Machine-learning estimates, not calculations

estimated HSE06 predicts that a nearest-neighbor pair of substitutional In on the Be sublattice and substitutional Ca on the Be sublattice in wurtzite BeO (P63mc) (remark: shallow levels aren't counted) has a CBM-referenced depth of ε(-1/-3) of 0.45 eV.

ML-estimated HSE06 predicts that a complex of arsenic replacing a silicon atom and sodium in place of one carbon atom in 4H-SiC (remark: shallow levels aren't counted) has a 0/-1 level below the conduction band minimum of 1.43 eV.